Compound & Space group & System & Theory & Remark & E$_{form}$ at the VBM (q = +2) [eV] \\
\hline
MgBeS2 & Pna21 & S on Mg's site, in the growth that favours it most & ML-r2SCAN with HSE06 band edges & further charges may be stable & 0.28 \\
BaGeTeO$_{6}$ & P312, #149 & Mn$_\text{Te}$, Δμ at the growth limit of lowest defect ΔH$_{f}$ & ML-r2SCAN with HSE06 band edges & further charges may be stable & 1.38 \\
Al$_{2}$Sb$_{5}$ & Cc, #9 & V$_\text{Sb}$, Δμ at the growth limit of lowest defect ΔH$_{f}$ & ML-r2SCAN+rVV10 with HSE06 band edges & further charges may be stable & 2.05 \\
Cd$_{7}$ZnAl$_{3}$Ho$_{3}$O$_{17}$ & P3m1, #156 & V$_\text{Cd}$, Δμ at the growth limit of lowest defect ΔH$_{f}$ & ML-r2SCAN with HSE06 band edges & further charges may be stable & 2.68 \\
lanthanum monoarsenide & F$\bar{4}$3m, #216 & Mg$_\text{La}$, Δμ at the growth limit of lowest defect ΔH$_{f}$ & ML-r2SCAN+rVV10 with HSE06 band edges & further charges may be stable & 1.32 \\
germanium disulphide & I4$_{1}$/acd, #142 & Si$_\text{Ge}$, Δμ at the growth limit of lowest defect ΔH$_{f}$ & ML-r2SCAN+rVV10 with HSE06 band edges & further charges may be stable & 0.46 \\
In$_{10}$MgSe$_{10}$S$_{6}$ & Cm, #8 & V$_\text{S}$, Δμ at the growth limit of lowest defect ΔH$_{f}$ & ML-r2SCAN with HSE06 band edges & further charges may be stable & -0.61 \\
TiCu$_{2}$Se$_{3}$ & C2/m, #12 & Se$_\text{Ti}$, Δμ at the growth limit of lowest defect ΔH$_{f}$ & ML-r2SCAN+rVV10 with HSE06 band edges & further charges may be stable & 1.86 \\
Ga$_{2}$Cd$_{3}$Se$_{6}$ & R3, #146 & V$_\text{Cd}$, Δμ at the growth limit of lowest defect ΔH$_{f}$ & ML-r2SCAN+rVV10 with HSE06 band edges & further charges may be stable & 1.21 \\
magnesium dititanate & Cmcm, #63 & Co$_\text{Ti}$, Δμ at the growth limit of lowest defect ΔH$_{f}$ & ML-r2SCAN with HSE06 band edges & further charges may be stable & -0.28 \\
Sn7ZrO16 & P-1 & N on O's site, in the growth that favours it most & ML-r2SCAN with HSE06 band edges & further charges may be stable & 1.05 \\
Ge$_{7}$N$_{8}$ & Cm, #8 & Pm$_\text{Ge}$, Δμ at the growth limit of lowest defect ΔH$_{f}$ & ML-r2SCAN with HSE06 band edges & further charges may be stable & 2.38 \\